Estimates, from a fitted model

ML-estimated Debye temperature [kelvins]:
Mo2.6Re2.4Si3: 371
Ba2Fe2CuAs2O2: 270
Ca2TeO: 265
LuSiPd: 279
In4Rh7Sb6: 258
AlMnRh2: 363
SrGa0.3Er0.7Ge: 264
Ta3Zn0.099Co0.891S6: 303
Pd3SnS2: 205
Au0.24Pd0.76Te2: 201
LaBaCoO4: 360
SrGe4: 267
TiNb6Sn6: 347
Co4Ge4Zr3: 426
Lu0.25Sc0.75SnAu: 287
Al0.2Ar0.8 (Fm-3m, #225): 150
Ir17S15: 303
NbPbPd2 (P63/mmc, #194): 147
Ta2.09Pt1.91: 299
BiPd2: 175
Al2As3H12N3O12: 410
Ti3AlS: 416
Tb0.95Gd0.05VO4: 416
Ce10Fe3NiSb17: 227